These calculated values have been blurred a little, so none is exact.

In approximate r2SCAN, the vacancy formation energy (Evf) associated with diffusion of aluminum-site manganese via aluminum vacancies in fcc Al is about 1.02 eV.
For the vacancy formation energy (Evf) for diffusion of ruthenium-site zirconium via ruthenium vacancies in hcp Ru, the approximate r2SCAN value is 2.93 eV.
The approximate r2SCAN functional places the vacancy formation energy (Evf) for Si migration by the vacancy mechanism in Ag (Fm-3m, fcc, on Ag's site, paired with a vacancy of Ag) at about 1.02 eV.
With the approximate r2SCAN functional, the vacancy formation energy (Evf) for diffusion of copper-site silver via copper vacancies in fcc Cu works out to about 1.0 eV.
Approximate r2SCAN puts the vacancy formation energy (Evf) for diffusion of tungsten-site vanadium via tungsten vacancies in bcc W at about 3.7 eV.
At the approximate r2SCAN level, the vacancy formation energy (Evf) for diffusion of gold-site zinc via gold vacancies in fcc Au is about 0.1 eV.
In this work, the vacancy formation energy (Evf) for Mn migration by the vacancy mechanism in Ag (Fm-3m, fcc, on Ag's site, paired with a vacancy of Ag) at the approximate r2SCAN level is about 0.55 eV.
The short answer is that the approximate r2SCAN vacancy formation energy (Evf) for diffusion of platinum-site cobalt via platinum vacancies in fcc Pt (remark: In r2SCAN the guest polarises the host, so that the supercell has 24 Bohr magnetons at the lowest form, and 20 at the saddle; The program warned of saddle_point at the lowest form or on the highest hop, so an electronic state may not be the lowest) is 0.82 eV.
For diffusion of gold-site ruthenium via gold vacancies in fcc Au, the vacancy formation energy (Evf) at the approximate r2SCAN level of theory is about 1.2 eV.
For diffusion of tantalum-site tin via tantalum vacancies in bcc Ta, the approximate r2SCAN vacancy formation energy (Evf) is about 3.14 eV.
For Nb migration by the vacancy mechanism in Al (Fm-3m, fcc, on Al's site, paired with a vacancy of Al), approximate r2SCAN gives the vacancy formation energy (Evf) as 0.8 eV.
What does approximate r2SCAN give for the vacancy formation energy (Evf) of diffusion of tungsten-site ruthenium via tungsten vacancies in bcc W? 3.5 eV.
The approximate r2SCAN prediction for the vacancy formation energy (Evf) of diffusion of nickel-site zinc via nickel vacancies in fcc Ni is about 1.32 eV.
Going by approximate r2SCAN, the vacancy formation energy (Evf) for Cr migration by the vacancy mechanism in W (Im-3m, bcc, on W's site, paired with a vacancy of W) (remark: The final single points moved r2SCAN's barrier by +0.25 eV, so it depends on the k-points, or on which electronic state a run finds) should be about 3.5 eV.
Approximate r2SCAN puts the vacancy formation energy (Evf) for Ge migration by the vacancy mechanism in Al (Fm-3m, fcc, on Al's site, paired with a vacancy of Al) at about 0.9 eV.
The approximate r2SCAN value of the vacancy formation energy (Evf) for diffusion of nickel-site ruthenium via nickel vacancies in fcc Ni is 1.21 eV.
Approximate r2SCAN | diffusion of nickel-site germanium via nickel vacancies in fcc Ni | vacancy formation energy (Evf) | about 1.55 eV
